Estimated by a model fitted to DFT

Compound & Theory & Remark & Result \\
\hline
Hf (0001) on IrO₂ (110) (rutile structure) & estimated r²SCAN+rVV10 & this method has passed no lab check, and failed one on pairs that react & work of interfacial separation per unit area 5.7 J m⁻² \\
Fe (110) on KBr (001) (rock salt structure) & estimated r²SCAN+rVV10 & this method failed a lab check: a work of adhesion's change between two substrates & work of interfacial separation per unit area 0.4 J m⁻² \\
orthorhombic Ca₃SiO (110)/rhombohedral MgPSe₃ (0001) & estimated r²SCAN+rVV10 & - & interface separation energy 1.1 J m⁻² \\
R-3m Ti5Al2C3(0001) on P6/mmm LaGa2(0001) & estimated r²SCAN+rVV10 & - & interface separation energy 3.6 J m⁻² \\
R-3m Bi3Se4(0001) on R-3c Al2O3(0001) & estimated r²SCAN+rVV10 & this method failed a lab check: work of separation & interface separation energy 0.4 J m⁻² \\
tetragonal K₂MgH₄ (001)/tetragonal ZnSnAs₂ (110) & estimated r²SCAN+rVV10 & - & interface separation energy 0.4 J m⁻² \\
fcc Cu (110)/tetragonal Hf₃Ge₂ (100) & estimated r²SCAN+rVV10 & - & interface separation energy 3.7 J m⁻² \\
Pm-3m Sc3InN(111) on Pm-3n W(111) & estimated r²SCAN+rVV10 & - & interface separation energy 4.1 J m⁻² \\
anti-ThCr2Si2-type Gd₂BiO₂ (001)/tetragonal MoSi₂ (001) & estimated r²SCAN+rVV10 & - & interface separation energy 2.6 J m⁻² \\
P6/mmm YGa2(0001) on P63/mmc NiAs(10-10) & estimated r²SCAN+rVV10 & - & interface separation energy 3 J m⁻² \\
monoclinic Gd₃BiO₃ (001)/rhombohedral RbLaSe₂ (0001) & estimated r²SCAN+rVV10 & - & interface separation energy 0.5 J m⁻² \\
orthorhombic Nb₂C (201)/hexagonal Ho (0001) & estimated r²SCAN+rVV10 & - & interface separation energy 3.7 J m⁻² \\
CsCl-type ThTe (110)/orthorhombic TiSi (001) & estimated r²SCAN+rVV10 & - & interface separation energy 1.9 J m⁻² \\
tetragonal ZrSiSe (001)/pyrochlore Bi₂Ir₂O₇ (100) & estimated r²SCAN+rVV10 & - & interface separation energy 0.7 J m⁻² \\
cubic LuS (100)/hexagonal Nb₂AlC (0001) & estimated r²SCAN+rVV10 & - & interface separation energy 2.6 J m⁻² \\
cubic MgAg (100)/fcc Pt (100) & estimated r²SCAN+rVV10 & - & interface separation energy 4 J m⁻² \\
fluorite-type PtIn₂ (110)/monoclinic Pt₆Si₅ (001) & estimated r²SCAN+rVV10 & - & interface separation energy 2.4 J m⁻² \\
cubic HfRu (110)/β′-TaRu (110) & estimated r²SCAN+rVV10 & - & interface separation energy 5 J m⁻² \\
cubic Mo₃Ge (100)/hexagonal Hf₂S (0001) & estimated r²SCAN+rVV10 & - & interface separation energy 4.1 J m⁻² \\
cubic Laves phase NdPt₂ (110)/hexagonal LaGa₂ (0001) & estimated r²SCAN+rVV10 & - & interface separation energy 3.1 J m⁻² \\
tetragonal WB (001)/cubic Rb₂O (111) & estimated r²SCAN+rVV10 & this method failed a lab check: work of separation & interface separation energy 0.6 J m⁻² \\
Fm-3m Pd(100) on P63/mmc Co(0001) & estimated r²SCAN+rVV10 & - & interface separation energy 3.8 J m⁻² \\
Pnnm RuSb2(010) on I4/mmm Bi2O2Te(101) & estimated r²SCAN+rVV10 & - & interface separation energy 0.5 J m⁻² \\
rhombohedral Ni₃C (101̄4)/bcc Nb (110) & estimated r²SCAN+rVV10 & - & interface separation energy 4.9 J m⁻² \\
cubic LuS (100)/α-W (100) & estimated r²SCAN+rVV10 & - & interface separation energy 2.4 J m⁻² \\
orthorhombic W₂C (010)/β-WP₂ (010) & estimated r²SCAN+rVV10 & - & interface separation energy 3.3 J m⁻² \\
fcc Pd (100)/orthorhombic ZnSb (100) & estimated r²SCAN+rVV10 & this method failed a lab check: work of separation & interface separation energy 2.9 J m⁻² \\
Sb(0001) on YVO4(100) (zircon structure) & estimated r²SCAN+rVV10 & this method failed a lab check: a work of adhesion's change between two substrates & work of interfacial separation per unit area 0.4 J m⁻² \\
B2 TbMg (111)/trigonal Hf₂N₂S (0001) & estimated r²SCAN+rVV10 & this method failed a lab check: work of separation & interface separation energy 1.9 J m⁻² \\
tetragonal Mn₂Au (103)/γ′-Cu₃Al (001) & estimated r²SCAN+rVV10 & - & interface separation energy 2.8 J m⁻² \\
tetragonal LaOF (100)/rhombohedral AlF₃ (101̄4) & estimated r²SCAN+rVV10 & - & interface separation energy 0.8 J m⁻² \\
Pm-3m TbHg(111) on Pmmn Cu3Ge(100) & estimated r²SCAN+rVV10 & - & interface separation energy 2.2 J m⁻² \\